crystal	space group	case	theory	electron affinity (EA) [eV]
orthorhombic MnSSe	Pbca	(001) facet, from the bulk band edges	ML-hybrid DFT (HSE06)	4.75